These calculated values have been blurred a little, so none is exact

- 4H-silicon carbide (space group P63mc), S–S complex (S(C)–S(C)): approximate DFT-HSE06 binding energy (positive if they attract) (S_C(+1) + S_C(+1) → S_C–S_C(+2)) -0.02 eV
- polar orthorhombic hafnia (space group Pca21), Sc–vacancy complex (Sc(Hf)–v(O)): approximate DFT-HSE06 binding energy (positive if they attract) (Sc_Hf(0) + v_O(+2) → Sc_Hf–v_O(+2)) 0.59 eV
- C (carbon) (space group Fd-3m), Be–S complex (Be(C)–S(C)): approximate DFT-HSE06 binding energy (positive if they attract) (Be_C(-2) + S_C(+1) → Be_C–S_C(-1)) 3.5 eV